These calculated values have been blurred a little, so none is exact.

The approximate DFT-HSE06 binding energy (positive if they attract) (between neutral defects) for a vacancy of O next to a vacancy of Zr in monoclinic ZrO2 (P21/c) (remark: the host may rearrange around v_O–v_Zr(0); the host may rearrange around v_Zr(0); v_Zr can rearrange into a lower defect) is 6.24 eV.
The approximate r2SCAN+rVV10 with HSE06 band edges number for the valence offset (film less substrate) of a tetragonal Pr2O2Te(102)/orthorhombic BaTiO3(100) heterostructure (remark: 4f levels left out) is 2.5 eV.
The approximate r2SCAN with hybrid band edges result for the hole barrier of Y0.8Si0.2O1.6 on 4H-SiC (remark: a learned potential made the glass) is about 2.3 eV.
The entry for a cubic ZnTe(110)/cubic Li3NbO4(110) heterostructure records the approximate r2SCAN+rVV10 with HSE06 band edges conduction offset (film less substrate) as about -0.42 eV.
Estimated metastable transition level below conduction band (+2/+1) for C on O's site next to interstitial Li in alpha-quartz SiO2 (P3221) (remark: C_O–Li_i(+1) is lower with its parts further apart) (approximate DFT-HSE06): 6.81 eV.
For the segregation energy (from the interior of In0.25Ga0.75As) for Al replacing Ga or In at the interface of In0.25Ga0.75As grown on GaAs(001) (1.56×10¹⁴ atoms/cm²), the approximate DFT-r2SCAN value is 0.0 eV.
The approximate PBE0 result for the binding energy (positive if they attract) (Be_Ga(0) + Li_Ga(0) → Be_Ga–Li_Ga(0)) of a nearest-neighbor Li_{Ga}–Be_{Ga} pair in beta-Ga2O3 is about 0.7 eV.
According to approximate DFT-HSE06, the metastable transition level above valence band (+6/+5) for a nearest-neighbor Hf_{Zr}–C_{O} pair in monoclinic ZrO2 (#14) (remark: C_O–Hf_Zr(+6) may not be converged) equals 3.6 eV.
Based on approximate r2SCAN+rVV10 with HSE06 band edges, the electron barrier from the lower sheet into the upper for SrFI/HfSe2 bilayer is estimated at about 3.1 eV.
Our approximate PBE0 estimate of the transition level above valence band (+4/+2) for a vacancy of O next to a vacancy of O in HfSiO4 (I41/amd) is about 3.94 eV.
In this work, the migration barrier (in all three dimensions) for gold interstitial migration in HfO2 (#14, monoclinic, charge state +3) at the approximate DFT-HSE06 level is about 4.07 eV.
The approximate DFT-HSE06 prediction for the binding energy (positive if they attract) (between neutral defects) of a nearest-neighbor H_{i}–Ag_{Zn} pair in wurtzite ZnO is about 2.48 eV.
The approximate DFT-HSE06 functional places the binding energy (positive if they attract) (between neutral defects) for Se on P's site next to Se on P's site in zinc-blende InP (F-43m) at 0.1 eV.
With the approximate DFT-HSE06 functional, the transition level above valence band (+2/0) for Ge on La's site next to Hf on La's site in hexagonal La2O3 (P-3m1) (remark: the host may rearrange around Ge_La–Hf_La(0)) works out to about 3.26 eV.
We report the approximate r2SCAN+rVV10 with HSE06 band edges electron barrier from the lower sheet into the upper for MoTe2/GaS bilayer as 0.0 eV.
The short answer is that the approximate r2SCAN+rVV10 with HSE06 band edges electron barrier for Fm-3m Al(111) on P42/mnm MgF2(100) (remark: this method failed a lab check: a barrier's change between two metals on one substrate) is 2.21 eV.
